Learned estimates of DFT results for possibly hypothetical materials:

1. Sc2Ti3Ge3 in P6_3/mcm: ML-DFT (r2SCAN) isochoric specific heat at 298 K 0.41 J/(g K)
2. ScWN3 in P2_1/m: ML-DFT (r2SCAN) isochoric specific heat at 298 K 0.33 J/(g K)